CsGaSb4 (Pnma), temperature: 300 | ML-r²SCAN+rVV10 | κ_L (avg., isotopically pure, 300 K, r2SCAN-BTE): 1.71 W/m-K
La3Y2Al3O12 (Ia-3d), temperature: 300 | ML-r²SCAN | κ_L (avg., isotopically pure, 300 K, r2SCAN-BTE): 5.7 W/m-K